| compound | method | remark | estimated Tauc gap [eV] |
|---|---|---|---|
| amorphous Ge34S43Se23 | ML-r2SCAN with HSE06's shift | a learned potential made the glass; this method failed a lab check | 1.91 |